ML estimates for known or invented materials (not calculations).

[ML-r2SCAN+rVV10 with HSE06 band edges] Au(100) (Fm3̄m)/Ho₂O₃(100) (Ia3̄) interface (remark: this method failed a lab check; 4f levels left out): n-type Schottky barrier height = 3.06 eV
[ML-r2SCAN+rVV10 with HSE06 band edges] NiAl(110) (Pm3̄m)/Te₃SeO₈(001) (P1̄) interface (remark: this method failed a lab check): n-type Schottky barrier height = 1.25 eV
[ML-r2SCAN+rVV10 with HSE06 band edges] Nb₅B₆(010) (Cmmm)/KF(100) (Fm3̄m) interface (remark: this method failed a lab check): n-type Schottky barrier height = 0.78 eV
[ML-r2SCAN+rVV10 with HSE06 band edges] Fe₂B(001) (I4/mcm)/TbN(100) (Fm3̄m) interface (remark: this method failed a lab check; 4f levels left out): n-type Schottky barrier height = -0.19 eV
[ML-r2SCAN+rVV10 with HSE06 band edges] Ti(0001) (P6₃/mmc)/CsAu(110) (Pm3̄m) interface (remark: this method failed a lab check): n-type Schottky barrier height = -0.09 eV
[ML-r2SCAN+rVV10 with HSE06 band edges] CuSe₂(010) (Pnnm)/Cs₂PtCl₆(110) (Fm3̄m) interface (remark: this method failed a lab check): n-type Schottky barrier height = 0.71 eV
[ML-r2SCAN+rVV10 with HSE06 band edges] Nb(110) (Im3̄m)/Mg₃Nb₆O₁₁(112̄0) (P3̄m1) interface (remark: this method failed a lab check): n-type Schottky barrier height = 0.49 eV
[ML-r2SCAN+rVV10 with HSE06 band edges] Ti₂AlN(0001) (P6₃/mmc)/CdAs₂(100) (I4₁22) interface (remark: this method failed a lab check): n-type Schottky barrier height = 0.14 eV
[ML-r2SCAN+rVV10 with HSE06 band edges] NiSi(001) (Pnma)/C(111) (Fd3̄m) interface (remark: this method failed a lab check): n-type Schottky barrier height = 4.35 eV
[ML-r2SCAN+rVV10 with HSE06 band edges] LaRh(001) (Cmcm)/Y₂O₃(110) (Ia3̄) interface (remark: this method failed a lab check): n-type Schottky barrier height = 1.43 eV
[ML-r2SCAN+rVV10 with HSE06 band edges] Ti₃InN(111) (Pm3̄m)/CaO(100) (Fm3̄m) interface (remark: this method failed a lab check): n-type Schottky barrier height = 1.22 eV
[ML-r2SCAN+rVV10 with HSE06 band edges] MoTe₂(001) (P2₁/m)/Y₂MoO₆(010) (C2/c) interface (remark: this method failed a lab check): n-type Schottky barrier height = 0.63 eV